RbMo2TcS8 (space group Cmcm); ML-HSE06+D3; predicted band gap: 1.93 eV